# Learned estimates of DFT results for known or invented materials

Calculations on NbPd₃(001)/indium arsenide (110) with ML-r2SCAN+rVV10 with HSE06 band edges (remark: this method failed a lab check) yield a Schottky barrier height for electrons of -0.41 eV.

With ML-r2SCAN+rVV10 with HSE06 band edges, we obtain for PdCoO₂(011̄2)/magnesium oxide (100) (remark: this method failed a lab check) a Schottky barrier height for electrons of 3.99 eV.

With ML-r2SCAN+rVV10 with HSE06 band edges, we obtain for indium(110)/strontium carbonate (001), lattice match 2 (remark: this method failed a lab check) a Schottky barrier height for electrons of 2.89 eV.

Calculations on tungsten carbide (112̄0)/MgBe₂N₂(0001) with ML-r2SCAN+rVV10 with HSE06 band edges (remark: this method failed a lab check) yield a Schottky barrier height for electrons of 3.25 eV.